Estimated by a model fitted to DFT

P-6m2 WN(0001) on Pnma BaI2(001) by ML-r2SCAN+rVV10 (remark: this method failed a lab check: work of separation) -> work of separation per unit area 0.8 J/m^2
orthorhombic PbCl<sub>2</sub> (001)/hexagonal CdSe (0001)A interface by ML-r2SCAN+rVV10 -> work of separation per unit area 0.6 J/m^2
Ir (111) coating on CaTiO<sub>3</sub> (100) by ML-r2SCAN+rVV10 (remark: this method failed a lab check: a work of adhesion's change between two substrates) -> interface separation energy 1.1 J/m^2
Pm-3m LaMg(110) on Pmc21 InGaN2(100) [wurtzite (11-20)] by ML-r2SCAN+rVV10 (remark: this method failed a lab check: work of separation) -> work of separation per unit area 2.5 J/m^2
cubic LaMg (100)/TiSi<sub>2</sub> (111) (Fddd) interface by ML-r2SCAN+rVV10 -> work of separation per unit area 2.8 J/m^2
monoclinic Cu<sub>6</sub>Sn<sub>5</sub> (001)/tetragonal Pt<sub>2</sub>Si (100) interface by ML-r2SCAN+rVV10 -> work of separation per unit area 2.4 J/m^2
I4/mmm Gd2BiO2(103) on R-3m RbTmS2(10-14) by ML-r2SCAN+rVV10 (remark: this method failed a lab check: work of separation) -> work of separation per unit area 1.2 J/m^2
I4/mmm TiAl3(112) on I-42d CuInS2(103) by ML-r2SCAN+rVV10 (remark: this method failed a lab check: work of separation) -> work of separation per unit area 1.7 J/m^2
Cu (001) coating on LaScO<sub>3</sub> (100) by ML-r2SCAN+rVV10 (remark: this method failed a lab check: a work of adhesion's change between two substrates) -> interface separation energy 1.2 J/m^2
cubic AuZn (110)/cubic Au (100) interface by ML-r2SCAN+rVV10 -> work of separation per unit area 2.4 J/m^2
tetragonal CoSn<sub>2</sub> (101)/orthorhombic Ru<sub>5</sub>Si<sub>3</sub> (010) interface by ML-r2SCAN+rVV10 -> work of separation per unit area 2.6 J/m^2
Ce (111) coating on SrMoO<sub>4</sub> (001) by ML-r2SCAN+rVV10 (remark: this method failed a lab check: a work of adhesion's change between two substrates) -> interface separation energy 1.5 J/m^2